These calculated values have been blurred a little, so none is exact.

For the segregation energy (from the interior of In0.5Al0.5As) for Mg in place of Al or In at the interface of In0.5Al0.5As on InP(001) (1.43×10¹⁴ per cm²), the approximate DFT (r2SCAN) value is -0.06 eV.
Entry for interstitial fluorine at the interface of germanium grown on (110)-oriented silicon (1.59 × 10¹⁴ atoms per square centimeter): approximate hybrid DFT (HSE06) segregation energy (from the interior of Ge) = about -0.10 eV.
Question: For scandium sitting on aluminum or gallium sites where the AlN layer meets the underlying GaN(0001) (2.85 × 10¹⁴ atoms per square centimeter), what is the segregation energy (from the interior of AlN) in approximate DFT (r2SCAN)? Answer: 0.00 eV.
As for cadmium sitting on aluminum or gallium sites where the AlAs layer meets the underlying GaAs(001) (1.56 × 10¹⁴ atoms per square centimeter), the segregation energy (from the interior of AlAs) with approximate hybrid DFT (HSE06) comes out at about -0.2 eV.
The approximate hybrid DFT (HSE06) data give the segregation energy (from the interior of Si) for the Ge/Si(111) heterostructure with an interfacial Ge or Si atom replaced by Tl (1.95 × 10¹⁴ atoms per square centimeter) as -0.4 eV.
With exchange and correlation described by approximate hybrid DFT (HSE06), the segregation energy (from the interior of Ge) for GaAs on Ge(001) with S incorporated on Ge sites at the interface (1.55 × 10¹⁴ atoms per square centimeter) is -0.8 eV.
